According to ML-r2SCAN with HSE06 band edges, Li_Mg in ordered Mg₀.₂₅Zn₀.₇₅O (No. 8) (in the growth that favours it most) (remark: further charges may be stable) has a formation energy with Fermi level at valence band top (charge +1) of 1.48 eV.

According to ML-r2SCAN with HSE06 band edges, Rh_Hg in Cu₂HgGeS₄ (No. 121) (in the growth that favours it most) (remark: further charges may be stable) has a formation energy with Fermi level at valence band top (charge +1) of 0.89 eV.

According to ML-r2SCAN with HSE06 band edges, Baᵢ in BaH₂ (No. 62) (in the growth that favours it most) (remark: further charges may be stable) has a formation energy with Fermi level at valence band top (charge +1) of 1.48 eV.

At the ML-r2SCAN with HSE06 band edges level, Sn_Ba in Ba₃CuSnS₇ (No. 173) (in the growth that favours it most) (remark: further charges may be stable) shows a formation energy with Fermi level at valence band top (charge +1) of 0.58 eV.

According to ML-r2SCAN with HSE06 band edges, Fr_O in SrGe₄O₉ (No. 150) (in the growth that favours it most) (remark: further charges may be stable) has a formation energy with Fermi level at valence band top (charge +1) of -0.16 eV.

At the ML-r2SCAN with HSE06 band edges level, Al_Zr in ordered Hf₀.₅Zr₀.₅O₂ (No. 65) (in the growth that favours it most) (remark: further charges may be stable) shows a formation energy with Fermi level at valence band top (charge +1) of 1.96 eV.

At the ML-r2SCAN+rVV10 with HSE06 band edges level, Y_Cd in stannite Cu₂CdGeTe₄ (in the growth that favours it most) (remark: further charges may be stable) shows a formation energy with Fermi level at valence band top (charge +1) of 1.27 eV.

According to ML-r2SCAN with HSE06 band edges, S on Si's site in BeYSiSb3 (Cc) (in the growth that favours it most) (remark: further charges may be stable) has a formation energy with Fermi level at valence band top (charge +1) of 2.14 eV.